Neural-network predictions for real and hypothetical materials (not simulated directly)

At the ML-r2SCAN+rVV10 level, Ca2NI (space group R-3m) shows an estimated band-gap energy of 2.56 eV.
According to ML-DFT (r2SCAN), Hf2Th3Zr4ScGe4As6 (space group P2/m) has an estimated band-gap energy of 0.00 eV.
At the ML-DFT (r2SCAN) level, SrNiAlAs2 (space group P4_2/mmc) shows an estimated band-gap energy of 0.00 eV.
At the ML-r2SCAN+U level, MgNiAu2O6 (space group C2/c) shows an estimated band-gap energy of 0.48 eV.
According to ML-DFT (r2SCAN), Y6MgZnCu16 (space group I4/mmm) has an estimated band-gap energy of 0.00 eV.
According to ML-DFT (r2SCAN), PbY8Ta3O21 (space group C2) has an estimated band-gap energy of 1.12 eV.
According to ML-DFT (r2SCAN), K10ZnHf3Mo12O48 (space group R-3) has an estimated band-gap energy of 4.17 eV.
According to ML-DFT (r2SCAN), aluminum(I) oxide (space group P-1) has an estimated band-gap energy of 0.00 eV.
According to ML-r2SCAN+rVV10, Sr24Ni2Bi15Pd (space group I4mm) has an estimated band-gap energy of 0.04 eV.
According to ML-DFT (r2SCAN), Rb2Cu2HfTe4 (space group P4_2/mcm) has an estimated band-gap energy of 1.64 eV.
At the ML-r2SCAN+rVV10 level, KAg2ZrCl8 (space group P2/m) shows an estimated band-gap energy of 0.00 eV.
At the ML-DFT (r2SCAN) level, Bi4O3(BO3)2 (space group P2_1/c) shows an estimated band-gap energy of 3.25 eV.